Estimates, from a fitted model

ML-estimated forbidden gap [eV]
MnSr(SiN2)2 | 3.0
Mn0.33TePb0.67 | 0.50
Rb2AgSb3Se6 (P21/c, No. 14) | 1.4
In2GeS3 | 1.6
Li2.9K0.1AsO4 | 5.9
Ir0.6164Ho0.0536Se2 | 0.9
Rb3CsW2O8 (P-3m1, No. 164) | 5.5
GaMnPO | 1.2
BaYbSi4N7 (P63mc) | 3.5
InGaS2.25Se0.75 | 2.6
I0.06BiBr0.94O | 2.4
ordered CuTe0.5Se1.5 | 0.73
ZrN2O | 2.8
Ga1.7Na0.3Se2.01 | 2.2
Ti3Tl2CO9 | 3.0
Ta2H15I7N6 (Cmcm, No. 63) | 2.1